# Learned estimates of DFT results

C1 Li3 O7 P1 Sr1 [P2_1, No. 4]
functional: ML-DFT-r2SCAN
universal anisotropy index: 0.64

Ag1 S1 Se1 Y1 [P2_1, No. 4]
functional: ML-DFT-r2SCAN
universal anisotropy index: 0.240

MgAl6Cd3I2O18 [P-1]
functional: ML-DFT-r2SCAN
universal anisotropy index: 0.68

HoTaO(PO4) [P-1]
functional: ML-r2SCAN+U
universal anisotropy index: 1.17

Mg2TiNbN4 [P2/m]
functional: ML-DFT-r2SCAN
universal anisotropy index: 0.127

Ag1 Al8 Hf2 Ni4 Pd1 [I4/mmm, No. 139]
functional: ML-DFT-r2SCAN
universal anisotropy index: 0.246

Ga3 Pa4 V1 [Pmm2, No. 25]
functional: ML-DFT-r2SCAN
universal anisotropy index: 1.26

Hf2 Pt1 [I4/mmm, No. 139]
functional: ML-DFT-r2SCAN
universal anisotropy index: 0.49

Ca5 F1 Ge3 [I4/mcm, No. 140]
functional: ML-DFT-r2SCAN
universal anisotropy index: 0.184

S1 Ti1 [Pnma, No. 62]
functional: ML-DFT-r2SCAN
universal anisotropy index: 0.56

Ta1 Te6 V2 [C2/m, No. 12]
functional: ML-r2SCAN+rVV10
universal anisotropy index: 1.75

Ca1 Mn2 O12 Sn4 [P2_1, No. 4]
functional: ML-r2SCAN+U
universal anisotropy index: 0.34

Ga2 La1 N2 [I4/mmm, No. 139]
functional: ML-DFT-r2SCAN
universal anisotropy index: 0.51

Al10 Cu2 Ti1 [P2_13, No. 198]
functional: ML-DFT-r2SCAN
universal anisotropy index: 0.131

LaMoO3 [Cm]
functional: ML-r2SCAN+U
universal anisotropy index: 0.66

In1 Ni1 O1 Si1 Sr1 [Pm, No. 6]
functional: ML-DFT-r2SCAN
universal anisotropy index: 0.58

Ga2 Mn1 Pt1 Rh4 [P4/mmm, No. 123]
functional: ML-DFT-r2SCAN
universal anisotropy index: 0.78

C6H4CuN5 [P-1, No. 2]
functional: ML-r2SCAN+rVV10
universal anisotropy index: 4.7

Ca3IrN3 [P63/m]
functional: ML-DFT-r2SCAN
universal anisotropy index: 0.221

Hf1 Ir4 Mg3 [P4_2/nmc, No. 137]
functional: ML-DFT-r2SCAN
universal anisotropy index: 0.155

B1 Bi1 Se4 Sn1 [P-1, No. 2]
functional: ML-r2SCAN+rVV10
universal anisotropy index: 2.9

Al2 Cu7 U3 [R-3m, No. 166]
functional: ML-DFT-r2SCAN
universal anisotropy index: 0.147

Ba1 Cr1 S4 [Cmcm, No. 63]
functional: ML-DFT-r2SCAN
universal anisotropy index: 2.60

Bi1 Cl1 Te1 [P3m1, No. 156]
functional: ML-r2SCAN+rVV10
universal anisotropy index: 1.70

Ag2 Ca3 Sn1 [Cmcm, No. 63]
functional: ML-DFT-r2SCAN
universal anisotropy index: 0.39

Ca2MgCu2Al7 [R-3m]
functional: ML-DFT-r2SCAN
universal anisotropy index: 0.059

Ba3Cu2Al9 [Immm]
functional: ML-DFT-r2SCAN
universal anisotropy index: 0.53

Hf6 O16 Se8 Sr3 W3 [P-1, No. 2]
functional: ML-DFT-r2SCAN
universal anisotropy index: 1.96

BaNiZn3 [Pm-3m]
functional: ML-DFT-r2SCAN
universal anisotropy index: 2.46

Cu2 Se2 Te1 Zr1 [C2/m, No. 12]
functional: ML-DFT-r2SCAN
universal anisotropy index: 0.97

LaV2S6 [C2/m]
functional: ML-r2SCAN+rVV10
universal anisotropy index: 3.7

Ga6 Tb1 [P4/nbm, No. 125]
functional: ML-DFT-r2SCAN
universal anisotropy index: 0.33